| compound | symmetry | method | result |
|---|---|---|---|
| trigonal BaSrLa<sub>10</sub>Se<sub>16</sub> | P-3m1, No. 164 | ML-r²SCAN+rVV10 | heat of formation with spin-orbit effects included -2.30 eV per atom |
| tetragonal Sr<sub>3</sub>V<sub>2</sub>ZnMo<sub>2</sub>O<sub>15</sub> | I4<sub>1</sub>/a, No. 88 | ML-r²SCAN shifted to the HSE06 gap | index of refraction at 589 nm for light polarized perpendicular to the c-axis 2.07 |
| YScBiSe | R3m | ML-r²SCAN+rVV10 | hyperbolic bandwidth 0.012 eV |
| orthorhombic Y<sub>5</sub>SiO<sub>4</sub> | Immm, No. 71 | ML-r2SCAN | Im(ε) at 633 nm 5.1 |